Estimated by a model fitted to DFT

| compound | functional | remark | work of separation [J/m²] |
|---|---|---|---|
| tetragonal Mo3B2 (100) on L10 NbIr (110) | ML-r²SCAN+rVV10 | - | 5.33 |
| fcc Au (111) on orthorhombic AgCuS (001) | ML-r²SCAN+rVV10 | this method failed a lab check: work of separation | 1.76 |
| C49 ZrSi2 (001) on cubic SrTl (100) | ML-r²SCAN+rVV10 | - | 1.43 |
| P21/c As2Se3(010) on P63/mmc BN(0001) | ML-r²SCAN+rVV10 | - | 0.25 |
| F-43m AlSb(111)B on Fm-3m PbS(111) | ML-r²SCAN+rVV10 | - | 1.17 |
| Fd-3m NdMg2(100) on P21/m ZrTe3(001) | ML-r²SCAN+rVV10 | - | 1.59 |
| Pm-3m LaCd(100) on P63/mmc Li3As(10-10) | ML-r²SCAN+rVV10 | this method failed a lab check: work of separation | 1.09 |
| cubic NbO (110) on orthorhombic ScSi (010) | ML-r²SCAN+rVV10 | - | 1.64 |
| monoclinic TaSb2 (20-1) on hexagonal MoTe2 (0001) | ML-r²SCAN+rVV10 | this method failed a lab check: work of separation | 0.37 |
| P42/mnm MoO2(001) on Cmcm TiSi2(010) | ML-r²SCAN+rVV10 | - | 3.69 |
| orthorhombic IrSi (101) on cubic ZnSe (110) | ML-r²SCAN+rVV10 | this method failed a lab check: work of separation | 0.86 |
| tetragonal W5Si3 (101) on hexagonal ZrB2 (0001) | ML-r²SCAN+rVV10 | - | 4.74 |
| tetragonal HgCdTe2 (100) [zincblende (110)] on wolframite InNbO4 (110) | ML-r²SCAN+rVV10 | - | 0.58 |
| cubic TiRu (110) on tetragonal CoSn2 (100) | ML-r²SCAN+rVV10 | - | 2.61 |
| L12 NbRh3 (111) on hexagonal Tc (0001) | ML-r²SCAN+rVV10 | - | 5.6 |
| Pm-3m VRh3(100) on P31c Si3N4(10-10) | ML-r²SCAN+rVV10 | this method failed a lab check: work of separation | 3.57 |